Estimated by a model fitted to DFT

Compound	Method	Remark	Result
Ca(001) coating on SiO2(100) (rutile structure)	ML-estimated r2SCAN+rVV10	this method failed a lab check: a work of adhesion's change between two substrates	reversible work per unit area to separate the interface into two free surfaces 0.86 J/m²
Pm-3m NiAl(110) on Fm-3m VH2(111)	ML-estimated r2SCAN+rVV10	-	work per unit area to separate the interface into two free surfaces 2.35 J/m²
P4/mbm Mo3B2(201) on Fm-3m VN(100)	ML-estimated r2SCAN+rVV10	-	work per unit area to separate the interface into two free surfaces 2.38 J/m²
Pnma Co2Si(001) on a Fm-3m PbTe(100) substrate	ML-estimated r2SCAN+rVV10	this method failed a lab check: work of separation	work per unit area to separate the interface into two free surfaces 1.44 J/m²
I4/mmm In(110) on a P-4m2 InGaAs2(100) [zincblende (110)] substrate	ML-estimated r2SCAN+rVV10	this method failed a lab check: work of separation	work per unit area to separate the interface into two free surfaces 0.85 J/m²
P63/mmc Ti2GaN(0001) on an I-43m Pd16S7(110) substrate	ML-estimated r2SCAN+rVV10	-	work per unit area to separate the interface into two free surfaces 4.74 J/m²
P212121 BaSiO3(001) on a F-43m NbFeSb(110) substrate	ML-estimated r2SCAN+rVV10	-	work per unit area to separate the interface into two free surfaces 0.74 J/m²
P-3m1 La2O2S(0001) on a R-3m La2GeI2(0001) substrate	ML-estimated r2SCAN+rVV10	-	work per unit area to separate the interface into two free surfaces 0.24 J/m²
P63/mcm Zr5Al3C(0001) on R-3m Sb2Te3(0001)	ML-estimated r2SCAN+rVV10	this method failed a lab check: work of separation	work per unit area to separate the interface into two free surfaces 2.05 J/m²
Pnma Ca2Ge(001) on a P63/m Si3N4(10-10) substrate	ML-estimated r2SCAN+rVV10	-	work per unit area to separate the interface into two free surfaces 2.85 J/m²
P42/mnm CrO2(101) on a P63/mmc Tm(10-10) substrate	ML-estimated r2SCAN+rVV10	-	work per unit area to separate the interface into two free surfaces 5.05 J/m²
Pa-3 CoS2(100) on a Fm-3m Li2O(111) substrate	ML-estimated r2SCAN+rVV10	this method failed a lab check: work of separation	work per unit area to separate the interface into two free surfaces 0.5 J/m²
Pnma PtGe(011) on P-6m2 WC(10-10)	ML-estimated r2SCAN+rVV10	-	work per unit area to separate the interface into two free surfaces 2.33 J/m²
P4/mbm Mo3B2(110) on P6222 CrSi2(10-10)	ML-estimated r2SCAN+rVV10	this method failed a lab check: work of separation	work per unit area to separate the interface into two free surfaces 5.15 J/m²
Ia-3 Y2O3(110) on a Pnma LaLuO3(001) substrate	ML-estimated r2SCAN+rVV10	-	work per unit area to separate the interface into two free surfaces 1.49 J/m²
Fm-3m CaO(100) on a Pmn21 Cu2CdSiSe4(110) substrate	ML-estimated r2SCAN+rVV10	-	work per unit area to separate the interface into two free surfaces 0.45 J/m²
Fm-3m Al(110) on a P6/mmm HfB2(10-11) substrate	ML-estimated r2SCAN+rVV10	-	work per unit area to separate the interface into two free surfaces 2.6 J/m²
Im-3m Cs(100) on Pnma Cr3C2(001)	ML-estimated r2SCAN+rVV10	-	work per unit area to separate the interface into two free surfaces 0.72 J/m²
I4/mcm Pt3Ge(211) on Pm-3m TbHg(110)	ML-estimated r2SCAN+rVV10	-	work per unit area to separate the interface into two free surfaces 3.32 J/m²
P63mc MoN(10-10) on a P-6m2 NbN(10-12) substrate	ML-estimated r2SCAN+rVV10	-	work per unit area to separate the interface into two free surfaces 4.64 J/m²
P4/mmm PdHg(101) on an I4/mmm TaNi2(001) substrate	ML-estimated r2SCAN+rVV10	-	work per unit area to separate the interface into two free surfaces 3.18 J/m²
Pm-3m NdB6(111) on a P63/mmc Lu(0001) substrate	ML-estimated r2SCAN+rVV10	-	work per unit area to separate the interface into two free surfaces 2.8 J/m²
P6222 NbSi2(0001) on a F-43m ZnTe(111)A substrate	ML-estimated r2SCAN+rVV10	this method failed a lab check: work of separation	work per unit area to separate the interface into two free surfaces 1.14 J/m²
I41/a AgTcO4(112) on a Fm-3m PbF2(111) substrate	ML-estimated r2SCAN+rVV10	-	work per unit area to separate the interface into two free surfaces 0.44 J/m²